Predictions of a model fitted to DFT for real and hypothetical materials.

| formula | space group | system | method | remark | result |
|---|---|---|---|---|---|
| rhombohedral MgPScSe | R3m | - | ML-HSE | - | estimated bandgap energy 1.15 eV |
| orthorhombic InMn2Te4Tl | Ima2 | In-on-Mn antisite | ML-HSE | further charges may be stable | E(0/−) - E_VBM 1.07 eV |
| tetragonal PtSiTh | I41md | - | ML-r²SCAN | - | ΔEf -1.23 eV atom⁻¹ |
| ScCo6Sn6 | P6/mmm | (10-11) surface | ML-r²SCAN | - | surface formation energy 1.08 J m-2 |